Surrogate-model predictions

SrAg5 (0001) on top of Ru (0001) was studied in estimated r2SCAN+rVV10, where its work of separation equals 2.88 J/m².
Au (111) on top of ScPO4 (100) was studied in estimated r2SCAN+rVV10 (remark: this method failed a lab check: work of separation), where its work of separation equals 0.48 J/m².
Rb2CaH4 (001) on top of TiPtSn (100) was studied in estimated r2SCAN+rVV10, where its work of separation equals 0.83 J/m².
Ir (001)/V-terminated SrVO3 (001) was studied in estimated r2SCAN+rVV10 (remark: this method has passed no lab check, and failed one on pairs that react), where its work of separation equals 2.18 J/m².